Estimates for ideal, clean interfaces

When an YSi$_{2}$(11$\bar{2}$0) (P6/mmm)/TaSe$_{3}$(10$\bar{1}$) (P2$_{1}$/m) junction is calculated with ML-predicted r2SCAN+rVV10, the work of separation is 0.52 J/m². We ran ML-predicted r2SCAN+rVV10 on Re(0001) in contact with Ta-terminated Ta$_{2}$N(10$\bar{1}$1) (remark: this method has passed no lab check, and failed one on pairs that react) and found that its work of separation is 4.98 J/m². When P-3m1 MgBr2(0001) on R-3m Ca2AsI(0001) is calculated with ML-predicted r2SCAN+rVV10, the work of separation is 0.12 J/m². We ran ML-predicted r2SCAN+rVV10 on a Ni$_{3}$Se$_{2}$(10$\bar{1}$1) (R32)/TaN(100) (Fm$\bar{3}$m) junction and found that its work of separation is 1.47 J/m². When a WN(0001) (P$\bar{6}$m2)/ScSi(111) (Cmcm) junction is calculated with ML-predicted r2SCAN+rVV10, the work of separation is 4.53 J/m². When Mg(0001) in contact with MgTiO$_{3}$(10$\bar{1}$4) is calculated with ML-predicted r2SCAN+rVV10 (remark: this method failed a lab check: a work of adhesion's change between two substrates), the work of separation is 0.9 J/m². We ran ML-predicted r2SCAN+rVV10 on Pnma PtSi(011) on I4/mmm In(101) and found that its work of separation is 1.63 J/m². We ran ML-predicted r2SCAN+rVV10 on a BaMoO$_{3}$(100) (Pm$\bar{3}$m)/KErS$_{2}$(0001) (R$\bar{3}$m) junction (remark: this method failed a lab check: work of separation) and found that its work of separation is 0.53 J/m². When Ce(111) in contact with NbB(010) is calculated with ML-predicted r2SCAN+rVV10 (remark: this method has passed no lab check, and failed one on pairs that react), the work of separation is 3.42 J/m². When Pt(111) in contact with PbO(001) is calculated with ML-predicted r2SCAN+rVV10 (remark: this method failed a lab check: a work of adhesion's change between two substrates), the work of separation is 1.19 J/m². We ran ML-predicted r2SCAN+rVV10 on Pm-3m Cu3Au(110) on P21/m PbTi3O7(100) (remark: this method failed a lab check: work of separation) and found that its work of separation is 1 J/m². We ran ML-predicted r2SCAN+rVV10 on Fm-3m Ag(111) on P213 CoSi(111) and found that its work of separation is 2.27 J/m². When a Co$_{2}$FeAl(111) (Fm$\bar{3}$m)/PdCoO$_{2}$(01$\bar{1}$2) (R$\bar{3}$m) junction is calculated with ML-predicted r2SCAN+rVV10, the work of separation is 2.66 J/m². When a Ni(100) (Fm$\bar{3}$m)/ScN(100) (Fm$\bar{3}$m) junction is calculated with ML-predicted r2SCAN+rVV10 (remark: this method failed a lab check: work of separation), the work of separation is 1.9 J/m². When a Cu(111) (Fm$\bar{3}$m)/TaSi$_{2}$(0001) (P6$_{4}$22) junction is calculated with ML-predicted r2SCAN+rVV10, the work of separation is 3.54 J/m². When P42/mnm RuO2(101) on P4/mmm NbRu(110) is calculated with ML-predicted r2SCAN+rVV10, the work of separation is 4.57 J/m². When Imm2 Cu2GeTe3(101) on Pm-3m LaPb3(111) is calculated with ML-predicted r2SCAN+rVV10, the work of separation is 1.18 J/m². We ran ML-predicted r2SCAN+rVV10 on an Ag$_{2}$F(01$\bar{1}$1) (P$\bar{3}$m1)/PbI$_{2}$(0001) (P6$_{3}$mc) junction (remark: this method failed a lab check: work of separation) and found that its work of separation is 0.36 J/m². When Ima2 Ba2In2O5(100) on P63/mmc LaSeF(10-10) is calculated with ML-predicted r2SCAN+rVV10, the work of separation is 1.55 J/m². We ran ML-predicted r2SCAN+rVV10 on a Ta$_{3}$Al$_{2}$C(110) (P4$_{1}$32)/Nb$_{3}$Pt(110) (Pm$\bar{3}$n) junction and found that its work of separation is 5.14 J/m². When an Y$_{5}$Si$_{3}$(0001) (P6$_{3}$/mcm)/BaMg$_{2}$Bi$_{2}$(0001) (P$\bar{3}$m1) junction is calculated with ML-predicted r2SCAN+rVV10 (remark: this method failed a lab check: work of separation), the work of separation is 2.16 J/m². When a Ca$_{2}$PI(10$\bar{1}$4) (R$\bar{3}$m)/MgGeO$_{3}$(11$\bar{1}$) (C2/c) junction is calculated with ML-predicted r2SCAN+rVV10, the work of separation is 0.97 J/m². When Be(0001) on LaPO4(010) (monazite structure) is calculated with ML-predicted r2SCAN+rVV10 (remark: this method failed a lab check: a work of adhesion's change between two substrates), the work of separation is 0.51 J/m². We ran ML-predicted r2SCAN+rVV10 on a Ti$_{2}$AlC(0001) (P6$_{3}$/mmc)/TaP(103) (I4$_{1}$md) junction and found that its work of separation is 4.25 J/m². When a NbB(010) (Cmcm)/Zr$_{9}$S$_{2}$(001) (I4$_{1}$/amd) junction is calculated with ML-predicted r2SCAN+rVV10, the work of separation is 4.29 J/m². When Pd(111) in contact with TiC(001) is calculated with ML-predicted r2SCAN+rVV10 (remark: this method has passed no lab check, and failed one on pairs that react), the work of separation is 3.02 J/m². When a PrCd(100) (Pm$\bar{3}$m)/TiO$_{2}$(112) (I4$_{1}$/amd) junction is calculated with ML-predicted r2SCAN+rVV10 (remark: this method failed a lab check: work of separation), the work of separation is 2.44 J/m². When P63/mmc CaIn2P2(0001) on P63mc GaN(10-10) is calculated with ML-predicted r2SCAN+rVV10, the work of separation is 1.54 J/m². We ran ML-predicted r2SCAN+rVV10 on a Ta$_{4}$N$_{5}$(100) (I4/m)/NbN(100) (Fm$\bar{3}$m) junction and found that its work of separation is 2.36 J/m². When Ti(0001) in contact with BeAl$_{2}$O$_{4}$(101) is calculated with ML-predicted r2SCAN+rVV10 (remark: this method failed a lab check: a work of adhesion's change between two substrates), the work of separation is 2.62 J/m². When a ZnCl$_{2}$(010) (Pna2$_{1}$)/HfO$_{2}$(100) (P4$_{2}$/nmc) junction is calculated with ML-predicted r2SCAN+rVV10, the work of separation is 1.07 J/m². We ran ML-predicted r2SCAN+rVV10 on a LaRh$_{2}$(100) (Fd$\bar{3}$m)/Cu$_{2}$ZnGeTe$_{4}$(001) (I$\bar{4}$) junction (remark: this method failed a lab check: work of separation) and found that its work of separation is 2.44 J/m².